Surrogate-model predictions.

Q: What does ML-r2SCAN+U shifted to the HSE06 gap give for Mg2ScWO6 (P1, triclinic)?
A: The onset of direct absorption at 1 per μm is 1.84 eV.

Q: What does ML-r2SCAN+rVV10 shifted to the HSE06 gap give for MgIrF6 (P-31m)?
A: The onset of direct absorption at 1 per μm is 2.27 eV.

Q: What does ML-r2SCAN+rVV10 shifted to the HSE06 gap give for PrCuBr4 (C2/c, monoclinic)?
A: The onset of direct absorption at 1 per μm is 3.70 eV.

Task: estimate the ML-r2SCAN+rVV10 shifted to the HSE06 gap result for LaH19C20O10F2 (P-1, triclinic).
Answer: onset of direct absorption at 1 per μm 3.90 eV

Q: What does ML-r2SCAN+rVV10 shifted to the HSE06 gap give for C16H17ClF2O3 (P-1, triclinic)?
A: The onset of direct absorption at 1 per μm is 4.49 eV.

Q: What does ML-r2SCAN+rVV10 shifted to the HSE06 gap give for MgAs2S4 (Cc, monoclinic)?
A: The onset of direct absorption at 1 per μm is 2.35 eV.

Task: estimate the ML-r2SCAN shifted to the HSE06 gap result for BaCaNbN3 (Pnma, orthorhombic).
Answer: onset of direct absorption at 1 per μm 2.85 eV

Q: What does ML-r2SCAN+U shifted to the HSE06 gap give for BaLaCuTiO6 (Pma2, orthorhombic)?
A: The onset of direct absorption at 1 per μm is 1.98 eV.

Task: estimate the ML-r2SCAN shifted to the HSE06 gap result for NaRbRuF6 (C2/c, monoclinic).
Answer: onset of direct absorption at 1 per μm 3.32 eV

Task: estimate the ML-r2SCAN+rVV10 shifted to the HSE06 gap result for SrAcPO (Pmc2_1, orthorhombic).
Answer: onset of direct absorption at 1 per μm 1.60 eV

Task: estimate the ML-r2SCAN+U shifted to the HSE06 gap result for Sr2MnO3Cl (P4/nmm, tetragonal).
Answer: onset of direct absorption at 1 per μm 2.87 eV

Q: What does ML-r2SCAN+rVV10 shifted to the HSE06 gap give for C16H28CuN4O14 (P-1, triclinic)?
A: The onset of direct absorption at 1 per μm is 4.78 eV.

Q: What does ML-r2SCAN+rVV10 shifted to the HSE06 gap give for C13H10CuN2O4 (R-3m, rhombohedral)?
A: The onset of direct absorption at 1 per μm is 4.00 eV.

Task: estimate the ML-r2SCAN shifted to the HSE06 gap result for Cs5K6Li2Cu2Sb5 (P-3m1, trigonal).
Answer: onset of direct absorption at 1 per μm 1.86 eV

Q: What does ML-r2SCAN shifted to the HSE06 gap give for Y4Ge3O12 (P-1)?
A: The onset of direct absorption at 1 per μm is 5.68 eV.

Task: estimate the ML-r2SCAN+U shifted to the HSE06 gap result for GdMgBi2O6 (P1, triclinic).
Answer: onset of direct absorption at 1 per μm 1.54 eV

Task: estimate the ML-r2SCAN+U+rVV10 shifted to the HSE06 gap result for Sr2PbZnCl8 (P2/m, monoclinic).
Answer: onset of direct absorption at 1 per μm 5.23 eV

Q: What does ML-r2SCAN+U shifted to the HSE06 gap give for Mn3Ge2O9 (P-3)?
A: The onset of direct absorption at 1 per μm is 2.48 eV.

Q: What does ML-r2SCAN shifted to the HSE06 gap give for SrPdO3 (P6_3cm, hexagonal)?
A: The onset of direct absorption at 1 per μm is 3.43 eV.

Task: estimate the ML-r2SCAN shifted to the HSE06 gap result for NaCa2NSe (P4/mmm).
Answer: onset of direct absorption at 1 per μm 1.86 eV

Q: What does ML-r2SCAN+U shifted to the HSE06 gap give for BaSn(PO4)2 (P-3, trigonal)?
A: The onset of direct absorption at 1 per μm is 6.51 eV.

Task: estimate the ML-r2SCAN+rVV10 shifted to the HSE06 gap result for Tl2AgAsCl6 (I4/m).
Answer: onset of direct absorption at 1 per μm 3.19 eV

Task: estimate the ML-r2SCAN+rVV10 shifted to the HSE06 gap result for H26C24IN3O3 (I4mm, tetragonal).
Answer: onset of direct absorption at 1 per μm 3.77 eV

Q: What does ML-r2SCAN shifted to the HSE06 gap give for NaBa4Al2B8O18Cl3 (P4_2nm, tetragonal)?
A: The onset of direct absorption at 1 per μm is 6.80 eV.